Estimates for ideal, clean interfaces

I41md NbAs(101) on Pnma NiGe(001) by surrogate r2SCAN+rVV10 => work of separation 2.39 J/m²